Estimates for ideal, clean interfaces

* Cr3C2 (101) (Pnma) on LaSeF (10-10) (P63/mmc): ML-estimated r2SCAN+rVV10 (remark: this method failed a lab check: work of separation) work of separation 0.84 J/m²
* FePd (101) (P4/mmm) on Ca (100) (Fm-3m): ML-estimated r2SCAN+rVV10 work of separation 2.43 J/m²
* SrAg5 (0001) (P6/mmm) on GeSb2Te4 (0001) (R-3m): ML-estimated r2SCAN+rVV10 (remark: this method failed a lab check: work of separation) work of separation 0.98 J/m²
* ZrAl3 (001) (I4/mmm) on Zr3Si (100) (P42/n): ML-estimated r2SCAN+rVV10 work of separation 3.16 J/m²
* Cr3C (011) (Pnma) on LaCuO3 (11-20) (R-3c): ML-estimated r2SCAN+rVV10 work of separation 5.46 J/m²
* Y5Ge3 (10-10) (P63/mcm) on SnSe (010) (Cmcm): ML-estimated r2SCAN+rVV10 (remark: this method failed a lab check: work of separation) work of separation 1.76 J/m²
* Pm-3m LaPd3(100) on Pm-3m Ca3SnO(100): ML-estimated r2SCAN+rVV10 (remark: this method failed a lab check: work of separation) work of separation 1.55 J/m²
* PtSn2 (110) (Fm-3m) on KZnF3 (110) (Pm-3m): ML-estimated r2SCAN+rVV10 (remark: this method failed a lab check: work of separation) work of separation 0.41 J/m²
* AgScSe2 (10-12) (P-3m1) on ZnSiN2 (100) (Pna21): ML-estimated r2SCAN+rVV10 work of separation 0.97 J/m²
* Pm-3m SmRh(100) on C2221 Y3TaO7(010): ML-estimated r2SCAN+rVV10 (remark: this method failed a lab check: work of separation) work of separation 1.77 J/m²
* ThN (100) (Fm-3m) on Mo2N (001) (I41/amd): ML-estimated r2SCAN+rVV10 work of separation 2.4 J/m²
* PrHg (111) (Pm-3m) on CdTe (111)A (F-43m): ML-estimated r2SCAN+rVV10 (remark: this method failed a lab check: work of separation) work of separation 1.69 J/m²
* BaNbO3 (100) (Pm-3m) on Ge (100) (Fd-3m): ML-estimated r2SCAN+rVV10 (remark: this method failed a lab check: work of separation) work of separation 1.98 J/m²
* F-43m TiPtSn(110) on P-3m1 HfS2(0001): ML-estimated r2SCAN+rVV10 work of separation 0.82 J/m²
* AgMg(110) on HfGeO4(112) (scheelite structure): ML-estimated r2SCAN+rVV10 (remark: this method failed a lab check: a work of adhesion's change between two substrates) work of separation 1.88 J/m²
* Fe (100) (Im-3m) on Pb2OClF (010) (Cmme): ML-estimated r2SCAN+rVV10 (remark: this method failed a lab check: work of separation) work of separation 0.73 J/m²
* YNbO4 (22-1) (C2/c) on GaP (111)B (F-43m): ML-estimated r2SCAN+rVV10 work of separation 0.96 J/m²
* BaMg2Bi2 (0001) (P-3m1) on SrMg2Sb2 (0001) (P-3m1): ML-estimated r2SCAN+rVV10 work of separation 1.32 J/m²
* I-42d CuAlSe2(110) on Fm-3m Li2S(110): ML-estimated r2SCAN+rVV10 work of separation 1.17 J/m²
* MoTe2 (0001) (P63/mmc) on HfZrO4 (001) (P21) [ferroelectric hafnia (100)]: ML-estimated r2SCAN+rVV10 work of separation 0.37 J/m²
* MgWO4 (010) with a Ca (001) overlayer: ML-estimated r2SCAN+rVV10 (remark: this method failed a lab check: a work of adhesion's change between two substrates) work of separation 1.41 J/m²
* Ca3SiO (001) (Pnma) on Ba2PbO4 (110) (I4/mmm): ML-estimated r2SCAN+rVV10 work of separation 1.82 J/m²
* Mo (111) (Im-3m) on Ti (0001) (P63/mmc): ML-estimated r2SCAN+rVV10 work of separation 5.26 J/m²
* Ta2C (01-11) (P-3m1) on Hf3AlN (010) (Cmcm): ML-estimated r2SCAN+rVV10 work of separation 4.01 J/m²
* ZrN (100) (Fm-3m) on RuSb2 (101) (Pnnm): ML-estimated r2SCAN+rVV10 (remark: this method failed a lab check: work of separation) work of separation 1.96 J/m²
* TaAs (001) (I41md) on TlInS2 (0001) (P63/mmc): ML-estimated r2SCAN+rVV10 (remark: this method failed a lab check: work of separation) work of separation 0.86 J/m²
* PtSb (10-10) (P63/mmc) on PrOI (001) (P4/nmm): ML-estimated r2SCAN+rVV10 (remark: this method failed a lab check: work of separation) work of separation 0.24 J/m²
* ZrMo2 (110) (Fd-3m) on BiVO4 (010) (C2/c): ML-estimated r2SCAN+rVV10 (remark: this method failed a lab check: work of separation) work of separation 2.69 J/m²
* Pt2Si3 (0001) (P63/mmc) on RbLaS2 (0001) (R-3m): ML-estimated r2SCAN+rVV10 (remark: this method failed a lab check: work of separation) work of separation 0.3 J/m²
* TiGe2 (010) (Fddd) on Au (111) (Fm-3m): ML-estimated r2SCAN+rVV10 work of separation 2.38 J/m²
* Cmcm ScGe(111) on P6/mmm TaB2(0001): ML-estimated r2SCAN+rVV10 work of separation 3.62 J/m²
* WC (10-10) (P-6m2) on BaSe (100) (Fm-3m): ML-estimated r2SCAN+rVV10 (remark: this method failed a lab check: work of separation) work of separation 0.81 J/m²